About these data: all values are estimated by a machine-learned model of the named method and are neither calculated nor measured. Some random noise has been added.

The interface segregation energy (lowest-energy interface site minus semiconductor bulk site) that ML-estimated r2SCAN assigns to an extra Au atom between lattice sites located at the Si(001)/amorphous Tb2O3 boundary (remark: an idealized interface; a learned potential made the glass) is -3.0 eV.
Note on an extra Li atom between lattice sites in the interfacial region of ErAs/Si(001) (remark: an idealized interface): best-site segregation energy with ML-estimated r2SCAN is -1.9 eV.
Note on Cr at an interstitial site at the interface between Cd and SiGe(110) (remark: an idealized interface): bulk-to-interface transfer energy (dopant energy at the best interface site minus that in the semiconductor) with ML-estimated r2SCAN is -0.53 eV.
With exchange and correlation described by ML-estimated r2SCAN, the segregation energy per atom (most stable interface position minus a position inside the semiconductor) for the Zr2Rh (relaxed from COD 1524522)/Ge(111) heterointerface hosting an interstitial Zr atom (remark: an idealized interface) is -4.09 eV.
Note on an extra F atom between lattice sites at an interface site in the IrGe/Si(111) stack (remark: an idealized interface): segregation energy (final minus initial energy as the dopant leaves the semiconductor interior for the best interface site) with ML-estimated r2SCAN is about -1.36 eV.
According to ML-estimated r2SCAN, the segregation energy (final minus initial energy as the dopant leaves the semiconductor interior for the best interface site) for B at an interstitial site where Cr meets Ge(111) (remark: an idealized interface) equals -3.20 eV.
Within ML-estimated r2SCAN, the bulk-to-interface transfer energy (dopant energy at the best interface site minus that in the semiconductor) for In substituting for Si placed at the V3Si-on-SiGe(001) interface (remark: an idealized interface) comes to about -0.7 eV.
Our ML-estimated r2SCAN estimate of the segregation energy for the amorphous HfO1.22N0.52/SiGe(001) interface with the Nb_i defect (remark: an idealized interface; a learned potential made the glass) is -1.63 eV.
The short answer is that the ML-estimated r2SCAN segregation energy (dopant energy at the best interface site minus that inside the semiconductor) for an interface between Ta2AlC and Si(001) containing the Cl_i defect (remark: an idealized interface) is about -2.8 eV.
